Surrogate-model predictions

ML-estimated r²SCAN+rVV10 gives hexagonal NdGa2(0001) on top of tetragonal TaO2(100) a work of separation of 1.88 J/m².